Ga₀.₂₅In₀.₇₅Sb/Ga₀.₃₇₅In₀.₆₂₅Sb interface grown on In₀.₈₁₂₅Ga₀.₁₈₇₅As(001) | ML-HSE06 + spin-orbit coupling (remark: this method failed a lab check) | E_c(In₀.₆₂₅Ga₀.₃₇₅Sb) - E_c(In₀.₇₅Ga₀.₂₅Sb) 0.03 eV
non-crystalline 81.8Al₂O₃-18.2SrO (mol%) | ML-HSE06 (remark: a learned potential made the glass) | predicted band gap including tail states 5.12 eV
SeO2 (P21/m), (001) surface | ML-r²SCAN+D4 | ionization energy 7.68 eV
non-crystalline Ge₄₀Sb₁₄Te₂₅Se₂₁ | ML-r²SCAN+rVV10 (remark: a learned potential made the glass) | formation energy per atom (E_form) 0.00 eV atom⁻¹
SrSiN2 (P21/c), Al on Si's site | ML-HSE06 (remark: further charges may be stable) | (0/1−) defect level above the top of the valence band 0.40 eV
a-Dy₀.₇Ga₀.₃O₀.₉₁N₀.₃₉ deposited on Ge | ML-r²SCAN with hybrid band edges (remark: a learned potential made the glass; this method failed a lab check; 4f levels left out) | ΔE_c (barrier for electrons) 1.70 eV
P63/mmc MnTe(10-10) on F-43m ZnSe(111)A | ML-r²SCAN+rVV10 (remark: this method failed a lab check) | work of interfacial separation 0.66 J/m^2
trigonal BaMg₅P₄ (P3̄m1), point defect Baᵢ | ML-r²SCAN with HSE06 band edges (remark: further charges may be stable) | (1+/0) defect level above the top of the valence band 1.63 eV
non-crystalline 52SiO₂-48BaO (mol%) | ML-r²SCAN+rVV10 (remark: a learned potential made the glass) | modulus of elasticity 52.5 GPa
monoclinic CuMg₅O₆ (C2/m), (201̄) facet, from the bulk band edges | ML-HSE06 | ionization energy 5.57 eV
P63/mmc MnSb(10-10) on Fm-3m Ag(111) | ML-r²SCAN+rVV10 (remark: this method failed a lab check) | work of interfacial separation 1.47 J/m^2
α-Ga₂O₃ (0001) with a ScNiGa₂ overlayer | ML-r2SCAN | γ_int -1.81 J/m^2
rhombohedral Mn₃CaBr₈ (R3̄m) | ML-r²SCAN+rVV10 | conduction-band effective mass 1.75 m0
tetragonal Na₂La₂Ti₂SiO₁₀ (I4/mmm), point defect V_La, in the growth that favours it most | ML-r²SCAN with HSE06 band edges (remark: further charges may be stable) | defect formation enthalpy with the Fermi energy at midgap 2.82 eV
trigonal Al₅V₆P₈Pt₂₉ (P3̄m1), (0001) facet | ML-RPBE | RPBE adsorption energy of CO -0.91 eV
trigonal Ca₂Ta₂Nb₇AlSb₄Pd₄ (P3m1) | ML-PBEsol | room-temperature resistivity 85 uOhm cm